Surrogate-model predictions

Compound & System & Method & Remark & Result \\
\hline
wurtzite ZnO & Mn$_{i}$-Be$_{Zn}$ pair & ML-predicted HSE & shallow levels aren't counted & E(+/2+) - E$_{VBM}$ 1.62 eV \\
4H-SiC & complex of vanadium at an interstitial site and sodium at an interstitial site & ML-predicted HSE & shallow levels aren't counted & E(3+/4+) - E$_{VBM}$ 0.11 eV \\
zinc-blende GaP & Na$_{i}$-Mn$_{Ga}$ pair & estimated HSE & - & binding energy (positive = bound) for E$_{F}$ at the CBM 1.03 eV \\
zinc-blende BN & cobalt hopping between interstitial positions, +3 charge state & ML-estimated r²SCAN & - & migration barrier 3.3 eV \\